# Machine-learning estimates for possibly hypothetical materials (not simulated directly)

compound & space group & functional & m$_{h}$ (∥ ab) [m_e] \\
\hline
SnGaCsF$_{6}$ & No. 102 & ML-r²SCAN+U & 2.8 \\
Sr$_{2}$TeBr$_{2}$ & No. 139 & ML-r2SCAN meta-GGA & 0.7 \\
Rh$_{5}$Nb$_{4}$As$_{5}$ & No. 82 & ML-r2SCAN meta-GGA & 2.2 \\
Cd$_{2}$Na$_{2}$RbCl$_{7}$ & No. 139 & ML-r²SCAN+rVV10 & 1.1 \\
HgCuTlRbBr$_{6}$ & No. 139 & ML-r²SCAN+rVV10 & 0.8 \\
Si$_{4}$H$_{16}$Cl$_{2}$N$_{8}$PdS$_{4}$ & No. 79 & ML-r²SCAN+rVV10 & 13 \\
SnK$_{3}$F$_{7}$ & No. 127 & ML-r2SCAN meta-GGA & 6 \\
InZnLiF$_{6}$ & No. 102 & ML-r2SCAN meta-GGA & 2.9 \\
FeEuLi$_{3}$N$_{3}$ & No. 148 & ML-r2SCAN meta-GGA & 7 \\
LiAl3As2Se2 & P-4m2 & ML-r2SCAN meta-GGA & 0.7 \\
Mg$_{2}$PbF$_{6}$ & No. 162 & ML-r2SCAN meta-GGA & 1.6 \\
SrNiTi(VO4)3 & R3 & ML-r²SCAN+U & 5 \\
Ni$_{2}$Na$_{3}$H$_{9}$ & No. 194 & ML-r2SCAN meta-GGA & 3.1 \\
LuLaH$_{2}$I$_{4}$ & No. 187 & ML-r²SCAN+rVV10 & 1.3 \\
AlCdKF$_{6}$ & No. 163 & ML-r2SCAN meta-GGA & 18 \\
In$_{2}$YRbCl$_{6}$ & No. 146 & ML-r²SCAN+rVV10 & 3 \\
SmNa$_{3}$I$_{2}$Cl$_{4}$ & No. 143 & ML-r²SCAN+rVV10 & 4 \\
LaFe(PO4)2 & P-3m1 & ML-r²SCAN+U & 2.4 \\
Nb$_{2}$Tl$_{4}$O$_{7}$ & No. 164 & ML-r²SCAN+rVV10 & 0.9 \\
V$_{2}$ZrMgO$_{8}$ & No. 164 & ML-r2SCAN meta-GGA & 2.1 \\
GaCrCl$_{6}$O$_{18}$ & No. 173 & ML-r2SCAN meta-GGA & 41 \\
ZrAg$_{3}$Y$_{3}$S$_{8}$ & No. 166 & ML-r²SCAN+rVV10 & 0.8 \\
Al$_{2}$HgSe$_{4}$ & No. 166 & ML-r²SCAN+rVV10 & 0.7 \\
Li$_{2}$TlKH$_{6}$ & No. 146 & ML-r²SCAN+rVV10 & 1.3 \\
Hg$_{3}$V$_{2}$Ca$_{3}$Na$_{2}$O$_{12}$ & No. 167 & ML-r2SCAN meta-GGA & 3 \\
DyRb$_{3}$Cl$_{6}$ & No. 167 & ML-r²SCAN+U+rVV10 & 9 \\
WBiU$_{3}$KSeO$_{17}$ & No. 88 & ML-r2SCAN meta-GGA & 6 \\
AgBiSe$_{2}$ & No. 166 & ML-r²SCAN+rVV10 & 0.28 \\
MnCs$_{6}$Se$_{4}$ & No. 186 & ML-r2SCAN meta-GGA & 13 \\
NH$_{4}$MnI$_{3}$ & No. 173 & ML-r²SCAN+U+rVV10 & 2.4 \\
FeEuSO$_{6}$ & No. 163 & ML-r²SCAN+U & 5 \\
HgNa$_{2}$CsH$_{5}$ & No. 140 & ML-r2SCAN meta-GGA & 1.1 \\